Learned estimates of DFT results for real and hypothetical materials:

At the ML-r²SCAN+rVV10 level, Sr3Br5Cl [C2/c] shows a hole mass of 2.56 m_e. According to ML-r²SCAN+rVV10, glassy 36.4In2O3–33.1Al2O3–30.5ZrO2 (mol%) (remark: a learned potential made the glass) has a density of 5.29 g/cm³. According to ML-DFT-r2SCAN, melt-quenched amorphous Fe50Ni24P14Sc12 (remark: a learned potential made the glass) has a formation energy of -0.23 eV/atom. At the ML-DFT-r2SCAN level, the Ga2Mn13 (01-1) surface [P-1] shows an adsorption energy of H by r2SCAN of -0.74 eV. According to ML-r²SCAN+rVV10, PtAg3Cl8 [C222] has a predicted band gap of 0.00 eV. According to ML-r²SCAN and HSE06, Ba8Hf3Zr5O24 [R-3m] has an electronic permittivity of 4.14. At the ML-r²SCAN+rVV10 level, InSe monolayer on a Zn (0001) electrode shows a unrelaxed work of separation of 0.35 J/m². According to ML-r²SCAN+rVV10, monolayer arsenene on Ru(0001) has a unrelaxed work of separation of 2.04 J/m². According to ML-DFT-r2SCAN, ThAl2CaO6 [P63/m] (temp. 300 K) has an isotopically pure lattice thermal conductivity of 5.3 W/(m K). According to ML-r²SCAN+rVV10, PtSe2 monolayer on an Ag (100) electrode has a unrelaxed work of separation of 0.91 J/m². At the ML-r²SCAN+rVV10 level, cubic TmAu (110) deposited on rhombohedral CuInO2 (01-12), fit 2 (remark: this method failed a lab check) shows a work of separation of 2.37 J/m². According to ML-r²SCAN+U, a neutral vacancy on the oxygen sublattice (VO) in PdCoBiO6 [P-31c] (O-rich limit) has a formation energy of 1.28 eV. According to ML-r²SCAN+rVV10 and HSE06, C30H14CuF8O4 [P-1] has a static dielectric constant of 3.65. According to ML-DFT-r2SCAN, BiSb3O9 [P21/m] has a mean lattice thermal conductivity with one isotope of each element at 300 K by the Boltzmann equation in r2SCAN of 5.8 W/(m K). At the ML-DFT-HSE06 level, the sulfur self-interstitial (S_i) in MnSrBaS3 [I-43m] (remark: further charges may be stable) shows a transition level above valence band (+1/0) of 0.39 eV. According to ML-r²SCAN+rVV10, glassy Hf0.54Al0.46O1.077N0.462 (remark: a learned potential made the glass) has a formation energy of -2.87 eV/atom.